Surrogate-model predictions

[estimated r²SCAN+rVV10] cubic NbRh₃(110) on top of monoclinic Nb₂Se(100): W_sep = 3.24 J/m2
[estimated r²SCAN+rVV10] Pm-3m TmAu(111) on P-31c Ti6O(0001): W_sep = 3.19 J/m2
[estimated r²SCAN+rVV10] tetragonal HfH₂(112) on top of tetragonal Zr₃GeO₈(001) (remark: this method failed a lab check: work of separation): W_sep = 2.21 J/m2
[estimated r²SCAN+rVV10] La(001)/Sn-terminated 211 MAX-type Zr₂SnC(0001) (remark: this method has passed no lab check, and failed one on pairs that react): W_sep = 2.7 J/m2
[estimated r²SCAN+rVV10] P63/mmc Na3As(0001) on F-43m GaN(110): W_sep = 1.21 J/m2
[estimated r²SCAN+rVV10] tetragonal Rb₂CaH₄(001) on top of tetragonal AgTaF₆(001): W_sep = 0.84 J/m2
[estimated r²SCAN+rVV10] cubic Nb(110) on top of hexagonal Zr(0001): W_sep = 4.01 J/m2
[estimated r²SCAN+rVV10] I4/mmm Pr2O2Te(103) on R-3m KErTe2(10-11): W_sep = 0.69 J/m2
[estimated r²SCAN+rVV10] Pm-3m Ni3Si(100) on Fm-3m ZrB12(100): W_sep = 5.06 J/m2
[estimated r²SCAN+rVV10] La(111)/monoclinic tungsten trioxide-type WO₃(010) (remark: this method failed a lab check: a work of adhesion's change between two substrates): W_sep = 3.11 J/m2
[estimated r²SCAN+rVV10] hexagonal ZrNi₃(101̄0) on top of orthorhombic Nb₂C(100): W_sep = 3.75 J/m2
[estimated r²SCAN+rVV10] hexagonal AlB₂(0001) on top of SiC(111)A [F4̄3m] (remark: this method failed a lab check: work of separation): W_sep = 4.46 J/m2
[estimated r²SCAN+rVV10] cubic Pd(111) on top of rhombohedral RbLuO₂(0001) (remark: this method failed a lab check: work of separation): W_sep = 0.67 J/m2
[estimated r²SCAN+rVV10] hexagonal Ti₂AlC(0001) on top of hexagonal BeO(0001)B (remark: this method failed a lab check: work of separation): W_sep = 2.85 J/m2
[estimated r²SCAN+rVV10] Rh(001) on B-ended MgB2(10−14) (aluminium diboride structure) (remark: this method has passed no lab check, and failed one on pairs that react): W_sep = 4.39 J/m2
[estimated r²SCAN+rVV10] cubic Co₂FeAl(100) on top of cubic Ca₄Al₆O₁₃(100) (remark: this method failed a lab check: work of separation): W_sep = 1.19 J/m2